Estimated by a model fitted to DFT

fcc Pt(111) on an orthorhombic GeAsSe(001) substrate; estimated r2SCAN+rVV10 (remark: this method failed a lab check: work of separation); separation work: 1.42 J m-2
KCl(001) (rock salt type) covered by K(110); estimated r2SCAN+rVV10 (remark: this method failed a lab check: a work of adhesion's change between two substrates); ideal work of separation (W_sep): 0.21 J m-2
orthorhombic Co2Si(100) on a tetragonal Ta2Ni(110) substrate; estimated r2SCAN+rVV10; separation work: 5.96 J m-2
cubic Ir3Ge7(110) on an orthorhombic ZrGe2(010) substrate; estimated r2SCAN+rVV10; separation work: 2.41 J m-2